Formula & Functional & Result \\
\hline
single-layer WS2/TiSe2 & ML-r2SCAN+rVV10 & unrelaxed interfacial cleavage energy 0.3 J/m2 \\
perovskite CaSnO3(010) with a KMgH3(100) overlayer, lattice match 4 & ML-r2SCAN+rVV10 with HSE06 band edges & valence-band offset (KMgH3 minus CaSnO3) 1.1 eV \\